ML-r²SCAN gives La16Sc8TaV7S48 (No. 156) a high-frequency dielectric constant ε∞ (r2SCAN) of 8.2.